Rough figures, taken from calculations and perturbed at random.

The approximate HSE06 data give the segregation energy from bulk Si for Bi in place of Ge or Si at the interface of Ge on Si(111) (1.95×10¹⁴ per cm²) as about -0.02 eV.
Modelling an interstitial lithium atom next to phosphorus substituting for nitrogen in gallium nitride with approximate HSE06, one finds that the E$_{bind}$ for neutral pair from neutral constituents (positive means attraction) is -0.05 eV.
According to approximate HSE06, the E$_{bind}$ for neutral pair from neutral constituents (positive means attraction) for F on O's site next to Mg on Zr's site in monoclinic ZrO2 (P21/c) equals 4.4 eV.
With approximate HSE06, the (−/+) level relative to the valence band maximum for a silicon-on-carbon antisite next to nitrogen substituting for carbon in 4H-silicon carbide (P6$_3$mc) is 2.91 eV.
Here the partitioning energy (bulk Al$_{0.25}$Ga$_{0.75}$As minus bulk GaAs) for nitrogen substituted for arsenic at the interface of Al$_{0.25}$Ga$_{0.75}$As grown on GaAs(001) (incorporated dose: 1.56x10^14 at/cm2) is given by approximate HSE06 as -0.31 eV.
The approximate HSE06 prediction for the (4+/6+) level relative to the valence band maximum of silicon substituting for hafnium next to carbon substituting for oxygen in baddeleyite-type hafnia (remark: C_O–Si_Hf(+6) has rearranged away from the named sites; C_O–Si_Hf(+6) may not be converged) is about 1.64 eV.
Approximate r2SCAN (VASP, relaxed) puts the segregation energy with respect to a bulk site for a substitutional phosphorus impurity at the a-Ni$_{0.50}$(Si,Ge)0.50-on-Si$_{0.5}$Ge$_{0.5}$ contact (sample 4, atomic plane 2, Si site 1, first shell of 3 Ge and 1 Si) at -0.9 eV.
Approximate HSE06 | an oxygen-site vacancy next to nitrogen substituting for oxygen in rhombohedral perovskite LAO | E$_{bind}$ for Fermi level in the middle of the gap (positive means attraction) | about 0.3 eV
Applied to a bilayer with SnS on top of Cu$_2$WS$_4$, approximate r2SCAN+rVV10 with HSE06 band edges gives the conduction band discontinuity ΔE$_c$ (positive if higher in SnS) as about 0.56 eV.
With exchange and correlation described by approximate r2SCAN, the partitioning energy (bulk In$_{0.5}$Al$_{0.5}$As minus bulk In$_{0.5}$Ga$_{0.5}$As) for B in place of Al, Ga or In at the interface of In0.5Al0.5As on In0.5Ga0.5As(001) (1.44×10¹⁴ per cm²) is about 0.0 eV.
Approximate r2SCAN+rVV10 with HSE06 band edges | I4/mcm W5Si3(110) on P-4m2 AlInAs2(100) [zincblende (110)] (remark: this method failed a lab check: a barrier's change between two metals on one substrate) | hole Schottky barrier | 1.2 eV
Estimated conduction band discontinuity ΔE$_c$ (positive if higher in WS$_2$) for a bilayer with WS$_2$ on top of WSeTe (approximate r2SCAN+rVV10 with HSE06 band edges): -0.52 eV.
For reference, the approximate PBE0 E$_{bind}$ for $\mathrm{C_{N}}^{0}$ + $\mathrm{H_{i}}^{+}$ ⇌ ($\mathrm{C_{N}}$-$\mathrm{H_{i}}$)$^{+}$ (positive means attraction) for an interstitial hydrogen atom next to carbon substituting for nitrogen in aluminum nitride is about 0.84 eV.
For the In$_{0.125}$Ga$_{0.875}$As/AlAs$_{0.4375}$P$_{0.5625}$ interface (substrate: GaAs(001)), the conduction band discontinuity ΔE$_c$ (positive if higher in AlAs$_{0.4375}$P$_{0.5625}$) at the approximate HSE06+SOC level of theory is -0.02 eV.
